Estimated by a model fitted to DFT

{"compound": "L10 NbIr (101) on rock-salt NdTe (100)", "method": "ML-predicted r²SCAN+rVV10", "interfacial work of separation [J/m2]": 2.25}
{"compound": "monoclinic Nb2Se3 (10-1) on trigonal Zr5Te6 (11-20)", "method": "ML-predicted r²SCAN+rVV10", "interfacial work of separation [J/m2]": 0.94}
{"compound": "tetragonal CoSn2 (100) on trigonal IrGe4 (0001)", "method": "ML-predicted r²SCAN+rVV10", "interfacial work of separation [J/m2]": 1.94}
{"compound": "cubic LaMg (110) on α-MoB (001)", "method": "ML-predicted r²SCAN+rVV10", "interfacial work of separation [J/m2]": 3.08}
{"compound": "cubic Ir (111) on Td-WTe2 (001)", "method": "ML-predicted r²SCAN+rVV10", "interfacial work of separation [J/m2]": 1.46}
{"compound": "cubic AuZn (111) on antiperovskite Na3OCl (100)", "method": "ML-predicted r²SCAN+rVV10", "remark": "this method failed a lab check: work of separation", "interfacial work of separation [J/m2]": 1.42}
{"compound": "L12 HfIr3 (100) on orthorhombic RuB2 (001)", "method": "ML-predicted r²SCAN+rVV10", "interfacial work of separation [J/m2]": 4.94}
{"compound": "marcasite-type CuSe2 (010) on tetragonal ZrS (001)", "method": "ML-predicted r²SCAN+rVV10", "interfacial work of separation [J/m2]": 0.71}
{"compound": "hexagonal Ni3N (0001) on tetragonal AlGaAs2 (001) [zincblende (100)]", "method": "ML-predicted r²SCAN+rVV10", "remark": "this method failed a lab check: work of separation", "interfacial work of separation [J/m2]": 2.37}
{"compound": "tetragonal XeF2 (101) on rhombohedral ZnSnF6 (01-12)", "method": "ML-predicted r²SCAN+rVV10", "interfacial work of separation [J/m2]": 0.28}
{"compound": "hexagonal Sr (0001) on trigonal Er2O2Se (0001)", "method": "ML-predicted r²SCAN+rVV10", "remark": "this method failed a lab check: work of separation", "interfacial work of separation [J/m2]": 1.13}
{"compound": "cubic ZrRu (110) on L12 Ni3Si (110)", "method": "ML-predicted r²SCAN+rVV10", "interfacial work of separation [J/m2]": 4.34}
{"compound": "tetragonal Sr2ZnN2 (001) on defect chalcopyrite ZnAl2Se4 (001)", "method": "ML-predicted r²SCAN+rVV10", "interfacial work of separation [J/m2]": 1.57}
{"compound": "tetragonal LiOH (001) on tetragonal ZrO2 (001)", "method": "ML-predicted r²SCAN+rVV10", "interfacial work of separation [J/m2]": 0.74}
{"compound": "antifluorite Rh2P (111) on monoclinic TaAs2 (20-1)", "method": "ML-predicted r²SCAN+rVV10", "interfacial work of separation [J/m2]": 2.25}
{"compound": "hexagonal WC (10-10) on orthorhombic SrRuO3 (010)", "method": "ML-predicted r²SCAN+rVV10", "interfacial work of separation [J/m2]": 2.52}
{"compound": "bcc Cr (100) on orthorhombic TiSi (110)", "method": "ML-predicted r²SCAN+rVV10", "interfacial work of separation [J/m2]": 3.14}
{"compound": "I4/mcm Ba3TiS5(001) on I4/mmm BaO2(001)", "method": "ML-predicted r²SCAN+rVV10", "interfacial work of separation [J/m2]": 0.66}
{"compound": "hexagonal Ru (10-10) on cubic BeSe (110)", "method": "ML-predicted r²SCAN+rVV10", "remark": "this method failed a lab check: work of separation", "interfacial work of separation [J/m2]": 1.77}
{"compound": "R-3c Zr3O(0001) on P63/mmc GaS(0001)", "method": "ML-predicted r²SCAN+rVV10", "remark": "this method failed a lab check: work of separation", "interfacial work of separation [J/m2]": 1.75}
{"compound": "tetragonal ZrSiS (001) on hexagonal Ti5Si3 (10-10)", "method": "ML-predicted r²SCAN+rVV10", "interfacial work of separation [J/m2]": 2.67}
{"compound": "bcc Nb (110) on δ-Ni2Si (100)", "method": "ML-predicted r²SCAN+rVV10", "interfacial work of separation [J/m2]": 4.27}
{"compound": "P63/mmc MoTe2(0001) on Fm-3m K2PdCl6(111)", "method": "ML-predicted r²SCAN+rVV10", "interfacial work of separation [J/m2]": 0.32}
{"compound": "Fm-3m HoAs(100) on R-3m Ti8C5(01-12)", "method": "ML-predicted r²SCAN+rVV10", "interfacial work of separation [J/m2]": 1.74}